Estimates, from a fitted model

# ML-estimated E_g [eV]; ML-estimated enthalpy of formation [eV/at.]; ML-estimated polycrystalline bulk modulus [GPa]; ML-estimated high-frequency dielectric constant; ML-estimated mean atomic volume [Å³]
Sr2Ca0.99Ba0.01MoO6 | 2.72 -2.9 121 4.21 13.81
BrF2O2Rb | 4.86 -1.2 15.0 2.47 18.51
FeKO7V2 | 1.75 -2.2 49.1 4.03 14.71
HfSe1.92S0.08 (P-3m1) | 1.21 -1.5 36.1 8.6 24.8
Cd4CrF4O4Tl | 2.66 -1.9 98 3.76 14.08
SrPbS3 | 1.48 -1.1 45.3 7.4 25.4
BrMn6NS5 | 2.08 -0.8 56 6.5 18.94
Al0.78Sc0.22N | 5.22 -1.7 177 4.66 10.99
Cl3Mn4P2 | 2.05 -1.0 37.3 6.0 18.95
CaF3N4P4 | 5.10 -1.5 41.7 3.35 14.27
Bi0.998V0.98Mo0.02O4 | 2.50 -1.9 84 5.8 13.60
AsInSe3 | 1.43 -0.36 32.5 11.3 25.1
KTl0.8Rb0.2O | 1.98 -1.1 25.3 4.13 23.9
LiSb3EuSe6 | 0.95 -0.77 35.8 12.8 26.4
As2Mg2Yb (P-3m1, no. 164) | 1.08 -1.1 55 8.7 23.1
Te0.9S0.1 | 0.54 -0.01 20.0 21.6 32.4
SrAl1.8Ga0.2Te4 | 1.91 -1.0 27.3 6.8 32.6
KZn2AlBr2O3 | 5.81 -2.1 31.8 2.62 21.9
C8Cd5N10 | 4.88 0.30 22.2 2.84 17.87
CeO16Ti9 | 0.51 -3.3 191 6.7 10.81
Ag2Ba2HfS5 (C2/m, no. 12) | 1.87 -1.6 56 6.5 23.9
GaIr0.08Sb0.92O4 | 3.43 -1.9 216 3.97 10.75
BiSCl0.06Br0.94 | 1.91 -0.58 26.9 8.3 26.6
Lu2CdO4 | 4.03 -3.1 145 3.85 14.12
In0.53Ga0.47N | 1.78 -0.36 157 5.9 13.38
Bi1.76Fe0.24O3 | 2.41 -1.3 66 6.0 15.70
Lu0.94Yb0.06VO4 | 3.81 -3.1 147 3.98 12.88
CuGaS1.2Se0.8 | 2.11 -0.67 83 7.0 19.90
Na4Mg0.5Cd0.5Ge2Se6 | 2.42 -1.0 29.9 5.1 25.0
Au6Na4S5 | 2.19 -0.56 32.4 5.7 21.9
Ag0.35In0.033Bi0.517I2 | 1.73 -0.39 15.2 7.3 39.6
LaZn3Sb3 | 0.07 -0.49 54 18.4 26.0